Surrogate-model predictions

Compound & Theory & Remark & Result \\
\hline
Cmcm Hf3AlN(021) on Pm-3m TlBr(110) & ML-estimated r²SCAN+rVV10 & this method failed a lab check: work of separation & work of interfacial separation 1.21 J/m^2 \\
Pm-3m VRh3(100) on P63/mmc Zr(10-10) & ML-estimated r²SCAN+rVV10 & - & work of interfacial separation 4.99 J/m^2 \\
CuAu3 (110)/tungsten ditelluride (001) & ML-estimated r²SCAN+rVV10 & - & work of interfacial separation 1 J/m^2 \\
ditantalum silicide (101)/dicobalt silicide (001) & ML-estimated r²SCAN+rVV10 & - & work of interfacial separation 4.49 J/m^2 \\
niobium phosphide (101)/cubic gallium nitride (100) & ML-estimated r²SCAN+rVV10 & this method failed a lab check: work of separation & work of interfacial separation 3.56 J/m^2 \\
R-3m Th3N4(0001) on I4/mmm Sr2ZnN2(001) & ML-estimated r²SCAN+rVV10 & - & work of interfacial separation 0.79 J/m^2 \\
rutile-type osmium dioxide (101)/CuZn (110) interface & ML-estimated r²SCAN+rVV10 & this method has passed no lab check, and failed one on pairs that react & work of separation (WoS) 1.89 J/m^2 \\
hexagonal cobalt (10-11)/rubidium hexachlorotellurate (100) & ML-estimated r²SCAN+rVV10 & this method failed a lab check: work of separation & work of interfacial separation 0.46 J/m^2 \\
scandium monoselenide (100)/tetragonal barium titanate (110) & ML-estimated r²SCAN+rVV10 & this method failed a lab check: work of separation & work of interfacial separation 1.66 J/m^2 \\
hafnium oxide (110) (polar orthorhombic hafnia type)/barium (110) interface & ML-estimated r²SCAN+rVV10 & this method failed a lab check: a work of adhesion's change between two substrates & work of separation (WoS) 1.15 J/m^2 \\
tungsten diboride (0001)/hafnium oxide (010) (Pbca) & ML-estimated r²SCAN+rVV10 & this method failed a lab check: work of separation & work of interfacial separation 2.6 J/m^2 \\
Ti4O5 (100)/platinum (110) & ML-estimated r²SCAN+rVV10 & - & work of interfacial separation 4.34 J/m^2 \\
ScRh3 (110)/platinum (111) & ML-estimated r²SCAN+rVV10 & - & work of interfacial separation 4.12 J/m^2 \\
Fd-3m LaNi2(110) on I-42d CuAlS2(110) & ML-estimated r²SCAN+rVV10 & this method failed a lab check: work of separation & work of interfacial separation 2.16 J/m^2 \\
CoO-terminated delafossite-type PtCoO2 (01−11)/magnesium (0001) interface & ML-estimated r²SCAN+rVV10 & this method has passed no lab check, and failed one on pairs that react & work of separation (WoS) 2.48 J/m^2 \\
tugarinovite-type molybdenum dioxide (100)/zinc (0001) interface & ML-estimated r²SCAN+rVV10 & this method has passed no lab check, and failed one on pairs that react & work of separation (WoS) 0.76 J/m^2 \\
Fm-3m Pt(110) on Pnma P2O5(100) & ML-estimated r²SCAN+rVV10 & this method failed a lab check: work of separation & work of interfacial separation 0.43 J/m^2 \\
tantalum hemicarbide (01-11)/osmium (0001) & ML-estimated r²SCAN+rVV10 & - & work of interfacial separation 4.87 J/m^2 \\
indium tantalate (110)/rhombohedral lanthanum aluminate (10-14) & ML-estimated r²SCAN+rVV10 & - & work of interfacial separation 2.23 J/m^2 \\
SrAg5 (0001)/magnesium bromide (0001) & ML-estimated r²SCAN+rVV10 & this method failed a lab check: work of separation & work of interfacial separation 0.31 J/m^2 \\
potassium manganese fluoride (111)/cuprous oxide (111) & ML-estimated r²SCAN+rVV10 & - & work of interfacial separation 1.13 J/m^2 \\
RbSmSe2 (10-11)/barium stannate (100) & ML-estimated r²SCAN+rVV10 & - & work of interfacial separation 0.84 J/m^2 \\
NbRh3 (110)/PtAl (110) & ML-estimated r²SCAN+rVV10 & - & work of interfacial separation 4.25 J/m^2 \\
Pt2Si3 (10-10)/YPd3 (100) & ML-estimated r²SCAN+rVV10 & - & work of interfacial separation 3.37 J/m^2 \\
YbHg (110)/Y2BiO2 (103) & ML-estimated r²SCAN+rVV10 & - & work of interfacial separation 1.39 J/m^2 \\
zirconium dihydride (101)/Ni3Sn4 (001) & ML-estimated r²SCAN+rVV10 & - & work of interfacial separation 1.91 J/m^2 \\
zirconium (10-11)/hafnium diboride (0001) & ML-estimated r²SCAN+rVV10 & - & work of interfacial separation 6.63 J/m^2 \\
ErMg (100)/BiTi8O7 (010) & ML-estimated r²SCAN+rVV10 & - & work of interfacial separation 2.52 J/m^2 \\
Pnma TiSi(210) on P4/mmm K2PdCl4(001) & ML-estimated r²SCAN+rVV10 & this method failed a lab check: work of separation & work of interfacial separation 0.97 J/m^2 \\
R-3c CaCO3(10-14) on Pna21 MgSiN2(010) & ML-estimated r²SCAN+rVV10 & - & work of interfacial separation 1.03 J/m^2 \\
dititanium oxide (01-11)/osmium (0001) & ML-estimated r²SCAN+rVV10 & - & work of interfacial separation 4.83 J/m^2 \\
cubic gallium nitride (110)/magnesium tetraboride (101) & ML-estimated r²SCAN+rVV10 & - & work of interfacial separation 2.59 J/m^2 \\